A fitted model's guesses:

crystal; functional; remark; electron barrier from the first layer into the second [eV]
SrHfO3/NaNbO3 heterojunction, (001) orientation, at the in-plane lattice constant of PbSn0.5Ti0.5O3; an ML model of a dielectric-dependent hybrid+SOC; this method failed a lab check; -2.72
SrSnO3/KTa0.75Nb0.25O3 on Ba0.5Ca0.5ZrO3(001); an ML model of a dielectric-dependent hybrid+SOC; this method failed a lab check; -0.21
KNb0.5Ta0.5O3/SrZrO3 heterojunction, (001) orientation, at the in-plane lattice constant of SrZr0.25Sn0.75O3; an ML model of a dielectric-dependent hybrid+SOC; this method failed a lab check; 2.23
β-Al1.25In0.5Ga0.25O3/β-Ga2O3 heterojunction, (001) orientation, at the in-plane lattice constant of β-Al0.5Ga1.5O3; an ML model of a dielectric-dependent hybrid+SOC; this method failed a lab check; -0.39
Pb0.5Ba0.5ZrO3/BaHf0.25Zr0.75O3 heterojunction, (001) orientation, at the in-plane lattice constant of BaSnO3; an ML model of a dielectric-dependent hybrid+SOC; this method failed a lab check; 0.16
KTaO3/AgNbO3 heterojunction, (001) orientation, at the in-plane lattice constant of SrHfO3; an ML model of a dielectric-dependent hybrid+SOC; this method failed a lab check; -0.64
Sr0.5Pb0.5Hf0.25Sn0.75O3/Pb0.5Ba0.5HfO3 heterojunction, (001) orientation, at the in-plane lattice constant of Sr0.5Ca0.5HfO3; an ML model of a dielectric-dependent hybrid+SOC; this method failed a lab check; -0.14
β-Ga0.5Al1.5O3/β-Al0.5In0.25Ga1.25O3 heterojunction, (−201) orientation, at the in-plane lattice constant of β-AlGaO3; an ML model of a dielectric-dependent hybrid+SOC; this method failed a lab check; -1.04
AgNbO3/LaScO3 on Sr0.5Ca0.5SnO3(001); an ML model of a dielectric-dependent hybrid+SOC; this method failed a lab check; 3.16
Ba0.5Ca0.5SnO3/SrSnO3 on SrHfO3(001); an ML model of a dielectric-dependent hybrid+SOC; this method failed a lab check; 0.32
β-Ga1.75In0.25O3/β-Ga0.5Al1.5O3 heterojunction, (001) orientation, at the in-plane lattice constant of β-Al1.25In0.5Ga0.25O3; an ML model of a dielectric-dependent hybrid+SOC; this method failed a lab check; 1.39
PbZrO3/LaScO3 heterojunction, (001) orientation, at the in-plane lattice constant of BaTiO3; an ML model of a dielectric-dependent hybrid+SOC; this method failed a lab check; 2.22
YLuO3/BaZrO3 heterojunction, (001) orientation, at the in-plane lattice constant of KTaO3; an ML model of a dielectric-dependent hybrid+SOC; this method failed a lab check; -1.95
Sr0.5Ba0.5TiO3/Ag0.5K0.5NbO3 heterojunction, (001) orientation, at the in-plane lattice constant of LaInO3; an ML model of a dielectric-dependent hybrid+SOC; this method failed a lab check; -0.39
PbZr0.25Ge0.75O3/KTa0.5Nb0.5O3 on SrTiO3(001); an ML model of a dielectric-dependent hybrid+SOC; this method failed a lab check; -0.67
PbTi0.75Hf0.25O3/LaYO3 heterojunction, (001) orientation, at the in-plane lattice constant of KTaO3; an ML model of a dielectric-dependent hybrid+SOC; this method failed a lab check; 3.46
KNbO3/SrSn0.75Hf0.25O3 heterojunction, (001) orientation, at the in-plane lattice constant of BaSnO3; an ML model of a dielectric-dependent hybrid+SOC; this method failed a lab check; 1.62
BaGe0.5Sn0.5O3/Sr0.5Ca0.5Hf0.25Sn0.75O3 heterojunction, (001) orientation, at the in-plane lattice constant of SrTiO3; an ML model of a dielectric-dependent hybrid+SOC; this method failed a lab check; 3.24
PbHfO3/PbSn0.25Hf0.75O3 heterojunction, (001) orientation, at the in-plane lattice constant of SrZrO3; an ML model of a dielectric-dependent hybrid+SOC; this method failed a lab check; -0.11
Ca0.5Sr0.5SnO3/PbTi0.75Hf0.25O3 heterojunction, (001) orientation, at the in-plane lattice constant of KTa0.75Nb0.25O3; an ML model of a dielectric-dependent hybrid+SOC; this method failed a lab check; -0.47
BiGaO3/K0.5Ag0.5Ta0.5Sb0.5O3 heterojunction, (001) orientation, at the in-plane lattice constant of Sr0.5Pb0.5TiO3; an ML model of a dielectric-dependent hybrid+SOC; this method failed a lab check; 0.71
Y0.5La0.5ScO3/SrTiO3 heterojunction, (001) orientation, at the in-plane lattice constant of PbHf0.75Sn0.25O3; an ML model of a dielectric-dependent hybrid+SOC; this method failed a lab check; -2.46
LaScO3/LaGa0.75Sc0.25O3 on BaHf0.5Sn0.5O3(001); an ML model of a dielectric-dependent hybrid+SOC; this method failed a lab check; -0.03
Ba0.5Pb0.5Hf0.75Sn0.25O3/KTaO3 heterojunction, (001) orientation, at the in-plane lattice constant of BaTiO3; an ML model of a dielectric-dependent hybrid+SOC; this method failed a lab check; -1.01